Crystal	Space group	Case	Functional	Remark	Result
rhombohedral BaCdAlBi2	R-3m	(10-17) slab	ML-r²SCAN	-	WF 3.61 eV
monoclinic Ca3In2N4	C2/c	(0 0 1) slab	ML-r²SCAN	-	surface energy 1.15 J/m^2
Al3S	Pnma	(201) surface	ML-r²SCAN	-	surface energy 0.56 J/m^2
monoclinic ZnP2	P2_1/c	C interstitial defect	an ML model of the study of a defect (r²SCAN, against HSE06's band edges)	further charges may be stable	defect formation energy (DFE) with EF at the center of the band gap, under defect-favoring growth conditions 3.50 eV
cubic ScCo	Pm-3m	-	ML-r²SCAN	-	free-carrier plasma frequency 3.82 eV
rhombohedral Sn2VBr6	R3	-	ML-r²SCAN+U+rVV10	-	electron effective mass m* 1.06 m₀
monoclinic Sc17Ce9N10	C2/m	(0 1 0) slab	ML-r²SCAN	-	WF 2.86 eV
tetragonal In3BiN	I-4m2	-	ML-r²SCAN+rVV10	-	ΔEf 0.06 eV per atom
LaGe4Si2	Cmmm	(151) surface	ML-r²SCAN	-	WF 4.13 eV
monoclinic AuPCl4	P2_1/c	neutral vacant Cl site, Cl-rich	ML-r²SCAN+rVV10	-	formation energy 2.02 eV
amorphous S54Sc46 oxide	-	-	ML-r²SCAN	a learned potential made the glass	predicted Eg including tail states 4.02 eV
NiSb2 on Si(110), with segregated Sc	-	-	ML-r²SCAN with HSE06 band edges	this method failed a lab check	Schottky barrier Φn 0.46 eV